Estimated by a model fitted to DFT

{"formula": "P63/mmc NiSb(10-11) on P4/nmm ThOTe(001)", "xc": "estimated r2SCAN+rVV10", "remark": "this method failed a lab check: work of separation", "work of separation [J m⁻²]": 1}
{"formula": "P2_12_12_1 Ag2SiO3 (001) covered by Pm-3n W (100)", "xc": "estimated r2SCAN+rVV10", "remark": "this method failed a lab check: work of separation", "work of separation [J m⁻²]": 3.2}
{"formula": "Pm-3m PrCd (111) covered by Fm-3m Ca (100)", "xc": "estimated r2SCAN+rVV10", "work of separation [J m⁻²]": 1.4}
{"formula": "P-4m2 AlGaAs2 (112) [zincblende (110)] covered by Im-3m Mo (110)", "xc": "estimated r2SCAN+rVV10", "remark": "this method failed a lab check: work of separation", "work of separation [J m⁻²]": 2.7}
{"formula": "Fm-3m Ca (100) covered by Fm-3m Pb (100)", "xc": "estimated r2SCAN+rVV10", "work of separation [J m⁻²]": 1.4}
{"formula": "P6_3/mmc AuSn (10-10) covered by Fd-3m Fe3O4 (100)", "xc": "estimated r2SCAN+rVV10", "work of separation [J m⁻²]": 1.2}
{"formula": "I-42d CuGaSe2 (101) covered by Cmc2_1 SrBi2Ta2O9 (110)", "xc": "estimated r2SCAN+rVV10", "work of separation [J m⁻²]": 0.9}
{"formula": "Fm-3m Rh2P(111) on P-6m2 WC(11-20)", "xc": "estimated r2SCAN+rVV10", "work of separation [J m⁻²]": 3.6}
{"formula": "Fm-3m Li2O (111) covered by P6/mmm HfB2 (0001)", "xc": "estimated r2SCAN+rVV10", "remark": "this method failed a lab check: work of separation", "work of separation [J m⁻²]": 1.8}
{"formula": "Pnma YCuS2 (001) covered by P6_3/mmc Ru (10-10)", "xc": "estimated r2SCAN+rVV10", "remark": "this method failed a lab check: work of separation", "work of separation [J m⁻²]": 1.5}
{"formula": "R-3c InF3(0001) on R-3m Sr3V2O8(0001)", "xc": "estimated r2SCAN+rVV10", "work of separation [J m⁻²]": 0.6}
{"formula": "CoAl (110) on top of NaTaO3 (010)", "xc": "estimated r2SCAN+rVV10", "remark": "this method failed a lab check: a work of adhesion's change between two substrates", "work of separation [J m⁻²]": 0.6}
{"formula": "I4/mmm Sr2ZnN2 (001) covered by P4_2/mnm CoGa3 (100)", "xc": "estimated r2SCAN+rVV10", "remark": "this method failed a lab check: work of separation", "work of separation [J m⁻²]": 1.3}
{"formula": "P-3m1 Nd2O3 (0001) covered by P3m1 CuScS2 (11-20)", "xc": "estimated r2SCAN+rVV10", "work of separation [J m⁻²]": 1.1}
{"formula": "Pm-3m SrTiO3 (100) covered by R32 Ni3S2 (01-12)", "xc": "estimated r2SCAN+rVV10", "remark": "this method failed a lab check: work of separation", "work of separation [J m⁻²]": 1.4}
{"formula": "P6/mmm NbAu2(10-10) on R-3m CaGa2As2(10-14)", "xc": "estimated r2SCAN+rVV10", "remark": "this method failed a lab check: work of separation", "work of separation [J m⁻²]": 2.5}